Values estimated by a neural network:

ML-r2SCAN+rVV10 run on Hg4BeTe5 (No. 82) finished: estimated dE_g^dir/d ln V = -3.47 eV
ML-r²SCAN run on Ba2Ge3MoO11 (No. 2) finished: estimated dE_g^dir/d ln V = -0.58 eV
ML-r²SCAN run on Na5Y4Si4S16F (No. 82) finished: estimated dE_g^dir/d ln V = -0.15 eV
ML-r²SCAN run on Y2GeO2S3 (No. 62) finished: estimated dE_g^dir/d ln V = 0.54 eV